Approximate values: calculated results with some random noise added.

Our approximate r²SCAN+rVV10 estimate of the work of separation W_sep for the Na4OI2(001) (I4/mmm)/AlInAs2(100) (P-4m2) [zincblende (110)] interface is 0.32 J m⁻².
Here the work of separation W_sep for the Mo2C(111) (Pbcn)/As(0001) (R-3m) interface is given by approximate r²SCAN+rVV10 as about 2.42 J m⁻².
The approximate r²SCAN+rVV10 prediction for the work of separation W_sep of P-3m1 Sb2Te(0001) on Fm-3m ErSb(100) is about 0.68 J m⁻².
Method: approximate r²SCAN+rVV10; property: work of separation W_sep; structure: the NdHg(110) (Pm-3m)/ScAuSn(110) (F-43m) interface (remark: this method failed a lab check: work of separation); value: 2.5 J m⁻².
Within the approximate r²SCAN+rVV10 approximation, the work of separation W_sep for the Ca2Ta2O7(110) (Fd-3m)/CdCN2(01-12) (R-3m) interface takes the value 1.09 J m⁻².
Note on the Bi(0001) (R-3m)/ThO2(111) (Fm-3m) interface (remark: this method failed a lab check: work of separation): work of separation W_sep with approximate r²SCAN+rVV10 is 0.5 J m⁻².
For the work of separation W_sep of Ag(001) on HfO2(110) (polar orthorhombic hafnia structure) (remark: this method failed a lab check: a work of adhesion's change between two substrates), approximate r²SCAN+rVV10 yields about 0.42 J m⁻².
The approximate r²SCAN+rVV10 prediction for the work of separation W_sep of the HfZrO4(101) (P-1) [baddeleyite (-101)]/CaMg2N2(10-11) (P-3m1) interface is about 1.7 J m⁻².
In the case of the Ta(110)/Li2O(111) interface (remark: this method failed a lab check: a work of adhesion's change between two substrates), the work of separation W_sep from approximate r²SCAN+rVV10 is 0.3 J m⁻².
The approximate r²SCAN+rVV10 prediction for the work of separation W_sep of the La2O3(0001) (P-3m1)/ZnSiO3(100) (C2/c) interface is about 1.04 J m⁻².
What does approximate r²SCAN+rVV10 give for the work of separation W_sep of the Cr3C(010) (Pnma)/PbSe(111) (Fm-3m) interface (remark: this method failed a lab check: work of separation)? 2.75 J m⁻².
Based on approximate r²SCAN+rVV10, the work of separation W_sep for the LaAsTe(001) (Pnma)/AlInAs2(001) (P-4m2) [zincblende (100)] interface is estimated at 0.7 J m⁻².
